Neural-network predictions for real and hypothetical materials (not calculations).

With ML-r²SCAN with HSE06 band edges, we obtain for Zn on Ga's site in Ca3Ga2P4 (C2/c) (remark: further charges may be stable) a charge-state transition level (0/−) referenced to the VBM of 0.00 eV.
With ML-HSE06 hybrid DFT, we obtain for a vacancy on the Sb sublattice in Sb₂O₂(SeO₃) (Aem2, #39) (remark: further charges may be stable) a charge-state transition level (0/−) referenced to the VBM of 0.97 eV.
Calculations on a N-for-S substitution in BiInTeS₂ (P2₁/m, #11) with ML-r²SCAN+rVV10 with HSE06 band edges (remark: further charges may be stable) yield a charge-state transition level (0/−) referenced to the VBM of 0.15 eV.
With ML-r²SCAN+rVV10 with HSE06 band edges, we obtain for antisite Y on the As sublattice in YMg₃AsP₂ (R-3m, #166) (remark: further charges may be stable) a charge-state transition level (0/−) referenced to the VBM of 1.20 eV.